Surrogate-model predictions for real and hypothetical materials

At the ML-DFT-r2SCAN level, a (011)-oriented KMoSbO<sub>5</sub> surface (space group P2<sub>1</sub>/c) shows a surface formation energy of 0.26 J m-2.
At the ML-r²SCAN+U and HSE06 level, Ru<sub>2</sub>YNbO<sub>6</sub> (space group P2<sub>1</sub>/c) shows an ε(0) of 23.5.
According to ML-DFT-r2SCAN, nickel containing dissolved titanium at 850 kelvin has a ΔG<sub>seg</sub> (bulk → GB) of -0.38 eV.
According to ML-r²SCAN+rVV10, CaMg<sub>2</sub>Sb<sub>2</sub>(0001) deposited on Sr<sub>4</sub>As<sub>2</sub>O(001), coincidence cell 2 (remark: this method failed a lab check) has a W<sub>sep</sub> of 0.89 J m-2.
At the ML-r²SCAN+rVV10 level, Mg(0001) deposited on SiS<sub>2</sub>(010) (remark: this method failed a lab check) shows a W<sub>sep</sub> of 0.15 J m-2.
At the ML-r²SCAN+U level, Ca<sub>2</sub>HfO<sub>4</sub> (space group Pbca) shows an average electron effective mass of 0.88 m_e.
According to ML-r²SCAN+rVV10, orthorhombic BaTiO<sub>3</sub>(010) deposited on TlAsS<sub>2</sub>(001) (remark: this method failed a lab check) has a W<sub>sep</sub> of 0.56 J m-2.
At the ML-HSE06 + SOC level, the InAs/AlAs<sub>0.875</sub>P<sub>0.125</sub> heterojunction, coherently strained to (001)-oriented InP (remark: this method failed a lab check) shows a valence band lineup (InAs measured from AlAs<sub>0.875</sub>P<sub>0.125</sub>) of 0.55 eV.
At the ML-r²SCAN+U and HSE06 level, Ca(O<sub>2</sub>)<sub>2</sub> (space group I4/mcm) shows an electronic contribution to the dielectric constant of 2.74.
At the ML-DFT-r2SCAN level, melt-quenched amorphous Si<sub>0.49</sub>Al<sub>0.46</sub>La<sub>0.05</sub>O<sub>x</sub> (remark: a learned potential made the glass) shows a formation energy of -3.04 eV per atom.
According to ML-DFT-HSE06, a nitrogen-on-sulfur substitution in SiS<sub>2</sub> (space group P2<sub>1</sub>/c) (remark: further charges may be stable) has an ε(0/-) − E<sub>v</sub> of 1.23 eV.
At the ML-r²SCAN+rVV10 with HSE06 band edges level, 1L-GaSe in contact with RuO<sub>2</sub>(110) (remark: this method failed a lab check) shows a Φ<sub>Bn</sub> of 2.09 eV.
At the ML-DFT-r2SCAN level, the (130) surface of Ca4N2S (space group Cmcm) (from the bulk band edges) shows a valence band maximum below the vacuum level of 3.18 eV.
According to ML-r²SCAN with HSE06's shift, melt-quenched amorphous Y<sub>0.66</sub>Ta<sub>0.34</sub>O<sub>x</sub> (remark: a learned potential made the glass; this method failed a lab check) has an estimated Tauc bandgap E<sub>g</sub> of 5.08 eV.
At the ML-r²SCAN+rVV10 level, melt-quenched amorphous Al<sub>0.75</sub>Zr<sub>0.25</sub>O<sub>x</sub> (remark: a learned potential made the glass) shows an elastic modulus (E) of 152 GPa.
According to ML-r²SCAN+rVV10, monolayer PtTe2 on ZrTe2 has a work of adhesion W<sub>adh</sub> for rigid separation of 0.26 J m-2.
According to ML-r²SCAN+rVV10 with HSE06 band edges, 1L-InSe in contact with AuIn<sub>2</sub>(111) (remark: this method failed a lab check) has a Φ<sub>Bn</sub> of 0.20 eV.
According to ML-DFT-r2SCAN, a (111)-oriented V<sub>3</sub>Cu surface (space group Pm-3m) has a WF of 4.56 eV.
According to ML-r²SCAN with HSE06 band edges, the interface between Nb<sub>4</sub>N<sub>5</sub> and InAlP<sub>2</sub>(001) (remark: this method failed a lab check) has a Φ<sub>Bn</sub> of 1.21 eV.
At the ML-r²SCAN with hybrid band edges level, the amorphous Si<sub>0.9</sub>Ba<sub>0.1</sub>O<sub>1.9</sub>–Si interface (remark: a learned potential made the glass; this method failed a lab check) shows a conduction band offset (Si<sub>0.9</sub>Ba<sub>0.1</sub>O<sub>1.9</sub> relative to Si) of 2.59 eV.
According to ML-r²SCAN+rVV10, PdNa2S (space group P-6m2) has a formation enthalpy of -0.72 eV per atom.
According to ML-r²SCAN+rVV10, Cd4PtBr4Cl7 (space group C2/c) has a m<sub>h</sub> of 6.5 m_e.
According to ML-r²SCAN+rVV10, PaTl<sub>4</sub>Sb<sub>2</sub>Se<sub>6</sub>S (space group P6<sub>3</sub>/mmc) has a formation enthalpy of -0.67 eV per atom.
At the ML-DFT-r2SCAN level, Ta<sub>12</sub>SiMo (space group Cmce) shows an estimated bandgap of 0.00 eV.